Machine-learning estimates:

## CaRu₂Ga₃ (P6/mmm)
ML-r²SCAN results
predicted VBM–CBM gap: 0.00 eV

## a-Al₂₅.₆Sc₁₅.₇O₅₂.₃N₆.₅
ML-HSE06 results
remark: a learned potential made the glass
predicted band gap (tail states included): 4.44 eV

## PdFeGa (Pnma), (101) surface
ML-r²SCAN results
E_vac − EF: 4.51 eV

## LaY₂NiSb₃Pd₂ (P6₃/mmc)
ML-r²SCAN results
B0: 92 GPa

## Zn₃Cd₅Hg₂Te₁₀ (P3̄1c)
ML-r²SCAN+rVV10 results
me*: 0.091 mₑ

## Al₀.₅Ga₀.₅Sb–CdSe₀.₈₁₂₅Te₀.₁₈₇₅ heterointerface grown on GaSb(001)
ML-HSE06+SOC results
remark: this method failed a lab check
band offset VBM(first layer) − VBM(second layer): 1.02 eV

## a-SiB₀.₂₇₄C₀.₃₃₉ (2.288 g/cc)
ML-r²SCAN+rVV10 results
remark: a learned potential made the glass
energy of formation ΔEf: 0.33 eV atom⁻¹

## PbHf₀.₂₅Sn₀.₇₅O₃–SrSn₀.₅Ti₀.₅O₃ heterointerface grown on KTaO₃(001)
an ML model of a dielectric-dependent hybrid+SOC results
remark: this method failed a lab check
band offset VBM(first layer) − VBM(second layer): 0.86 eV

## HfV₂₆C₂₇ (Fm3̄m)
ML-r²SCAN results
heat of formation: -0.51 eV atom⁻¹

## amorphous germanium-tellurium-selenium (21 at.% Ge, 27 at.% Te and 52 at.% Se)
ML-r²SCAN+rVV10 results
remark: a learned potential made the glass
Young's modulus: 15.5 GPa

## Si₀.₉₃₇₅Sn₀.₀₆₂₅–GaAs₀.₆₂₅P₀.₃₇₅ heterointerface grown on In₀.₇₇Ga₀.₂₃P(001)
ML-HSE06+SOC results
remark: this method failed a lab check
band offset VBM(first layer) − VBM(second layer): 0.06 eV

## amorphous germanium-antimony-tellurium (53 at.% Ge, 5 at.% Sb and 42 at.% Te)
ML-r²SCAN with HSE06's shift results
remark: a learned potential made the glass; this method failed a lab check
predicted E_Tauc: 0.33 eV